Q: What does ML-r²SCAN give for trigonal Al2La2K2O7 (P-3m1)?
A: The hole effective mass mh* in the (001) plane is 2.67 m_0.

Q: What does ML-r2SCAN+U+rVV10 give for tetragonal BeBaCl4 (I41/amd)?
A: The hole effective mass mh* in the (001) plane is 3.07 m_0.

Task: estimate the ML-r2SCAN+U+rVV10 result for hexagonal NiFrI3 (P63/mmc).
Answer: hole effective mass mh* in the (001) plane 1.05 m_0

Q: What does ML-r²SCAN give for rhombohedral SnF3 (R-3m)?
A: The hole effective mass mh* in the (001) plane is 2.36 m_0.

Q: What does ML-r2SCAN+rVV10 give for rhombohedral WTlBr6 (R-3m)?
A: The hole effective mass mh* in the (001) plane is 1.64 m_0.

Task: estimate the ML-r²SCAN result for tetragonal Ca3SrSiN4 (I41/a).
Answer: hole effective mass mh* in the (001) plane 4.8 m_0

Q: What does ML-r²SCAN give for rhombohedral W4Re2SrBaO12 (R-3)?
A: The hole effective mass mh* in the (001) plane is 2.39 m_0.

Task: estimate the ML-r²SCAN result for trigonal AcBZrO6 (P312).
Answer: hole effective mass mh* in the (001) plane 3.3 m_0

Q: What does ML-r2SCAN+rVV10 give for BeAl2Se4 (R-3m)?
A: The hole effective mass mh* in the (001) plane is 0.89 m_0.

Task: estimate the ML-r²SCAN result for rhombohedral LuAuO3 (R-3).
Answer: hole effective mass mh* in the (001) plane 2.89 m_0

Task: estimate the ML-r²SCAN result for rhombohedral LuLaO3 (R-3).
Answer: hole effective mass mh* in the (001) plane 2.45 m_0

Task: estimate the ML-r²SCAN result for rhombohedral CsKF2 (R-3m).
Answer: hole effective mass mh* in the (001) plane 5.9 m_0

Q: What does ML-r2SCAN+rVV10 give for tetragonal Hf2Cs4BrCl7F4 (I4/mmm)?
A: The hole effective mass mh* in the (001) plane is 4.1 m_0.

Q: What does ML-r²SCAN give for hexagonal Ti3Zn2O8 (P63mc)?
A: The hole effective mass mh* in the (001) plane is 4.3 m_0.

Q: What does ML-r²SCAN give for hexagonal TlLa4Na2FrS8 (P-6m2)?
A: The hole effective mass mh* in the (001) plane is 1.79 m_0.

Q: What does ML-r²SCAN give for AcScMoO6 (P312)?
A: The hole effective mass mh* in the (001) plane is 2.15 m_0.